Surrogate-model predictions

When a defect pair of an In dopant on a Hf site and an Y dopant on a Hf site (InHf–YHf) in monoclinic hafnia is calculated with estimated HSE06 (remark: shallow levels aren't counted), the transition level ε(0/2−) measured from the VBM is 1.13 eV.
We ran ML-estimated HSE06 on a defect pair of a Be dopant on an Al site and a Ge dopant on an Al site (BeAl–GeAl) in alpha-aluminum oxide and found that its pairing energy for p-type limit, E_F = E_v (positive if bound) is -0.49 eV.
When interstitial Co diffusion in 4H-silicon carbide (q = +1) is calculated with ML-estimated HSE06, the migration barrier is 2.25 eV.
We ran surrogate HSE06 on a defect pair of a Mn dopant on a Zr site and a Co interstitial (Mn_Zr–Co_i) in HZO [Pc] (an ordered alloy) (remark: shallow levels aren't counted) and found that its transition level ε(−/2−) measured from the VBM is 4.26 eV.
When a defect pair of a substitutional Ag dopant and a Li interstitial (Ag_Si–Li_i) in silicon-I is calculated with ML-estimated HSE06, the pairing energy for neutral defects (positive if bound) is 1.2 eV.
We ran ML-estimated HSE06 on a defect pair of a Ba dopant on a Ga site and a Sc dopant on a Ga site (BaGa–ScGa) in α-gallium(III) nitride and found that its pairing energy for Ba_Ga^{0} + Sc_Ga^{0} → (Ba_Ga–Sc_Ga)^{0} (positive if bound) is 0.13 eV.